# Properties predicted by machine learning

[ML-r²SCAN+rVV10 with HSE06 band edges] Fm-3m Tl2PtCl6(111) on Fm-3m RaF2(111): valence offset (film less substrate) = 1.53 eV
[ML-r2SCAN] amorphous Si64Ta21Y15 oxynitride with 29% N (remark: a learned potential made the glass): formation energy = -2.42 eV/atom
[ML-r2SCAN] Hf3ZrFePdRu4 [Pmmm]: predicted band gap = 0.00 eV
[ML-r²SCAN+rVV10 with HSE06 band edges] MgCd4Te5 [I-4m2], F on Te's site, in the growth that favours it most (remark: further charges may be stable): formation energy with Fermi level in mid gap = 1.79 eV
[ML-r²SCAN+rVV10 with HSE06 band edges] R-3m RbLuO2(10-14) on F-43m BN(110): valence offset (film less substrate) = -0.35 eV
[an ML model of a dielectric-dependent hybrid+SOC] SrZrₓTi₁₋ₓO₃ (x = 0.25)/YInO₃ interface, strained to LaAl₀.₇₅Sc₀.₂₅O₃ (001) (remark: this method failed a lab check): electron barrier from the first layer into the second = 1.43 eV
[ML-HSE06+SOC] In0.4375Ga0.5625As/GaAs on In0.375Al0.625As(001) (remark: this method failed a lab check): hole barrier from the first layer into the second = -0.10 eV
[ML-r²SCAN with HSE06 band edges] CaO [Fm3̄m], point defect La(Ca) (remark: further charges may be stable): transition level above valence band (+1/0) = 5.31 eV
[ML-r²SCAN+rVV10] Ta₃AlC₂(0001) (P6₃/mmc)/CsN₃(110) (I4/mcm) (remark: this method failed a lab check): work of separation = 0.41 J/m²
[ML-r2SCAN] BaLuYSn₂Se [Pmmn]: bulk modulus = 54 GPa
[ML-r²SCAN+rVV10] P42/mnm MgH2(110) on Cmc21 Bi2SiO5(100) (remark: this method failed a lab check): work of separation = 1.59 J/m²
[ML-r2SCAN] Zr₂Mn₁₁Ru₃Pt₂Pb₈ [Cm]: predicted band gap = 0.00 eV
[an ML model of the study of adsorption in HSE06 (starting from r²SCAN's structures)] Ta₅MnGa₂FeP₃ [P2₁/m], (101)-oriented surface: adsorption energy of S by HSE06 = -2.64 eV
[ML-r²SCAN, quasi-harmonic to first order] Tm₂NiIn [P6₃/m]: mean linear thermal expansion at 300 K by r2SCAN = 12.6 10⁻⁶/K
[ML-r2SCAN] amorphous SiO₂–HfO₂ dielectric stack incorporating a layer of Nb–Bi–O with cation fractions of 50% Nb and 50% Bi (remark: a learned potential made the glass; this method failed a lab check; the HfO2 is largely crystalline): threshold shift = -0.434 V
[ML-r²SCAN+rVV10] Fe(110) coating on Si-terminated RuSi(111) (remark: this method failed a lab check): work of separation = 3.88 J/m²
[ML-r²SCAN+rVV10] P-6m2 WN(0001) on I41/a BaWO4(001) (remark: this method failed a lab check): work of separation = 1.82 J/m²
[ML-r2SCAN] ThGe₃ [P6₃/mmc], (101̄1)-oriented surface: work function = 4.25 eV
[ML-r²SCAN+rVV10] As₅AlS₂ [I4/mmm]: bulk modulus = 44.3 GPa
[ML-r²SCAN+rVV10] P₂Pt₂Pb₂Se₆O₃ [C2/c]: shear modulus = 16.0 GPa
[ML-r²SCAN+rVV10] bilayer ZnPSe3 (remark: this method failed a lab check): work of separation = 0.260 J/m²
[ML-PBEsol+U] TlFeCr₂O₈ [C2/m]: static dielectric constant = 14.1
[ML-r2SCAN] Mg₆PdAu [I4/mmm], neutral point defect Vac(Au), Au-rich regime: formation energy = 1.60 eV
[ML-r2SCAN] Ni₃Sb on top of a-SiO₂ (remark: a learned potential made the glass; this method failed a lab check): effective work function = 4.38 eV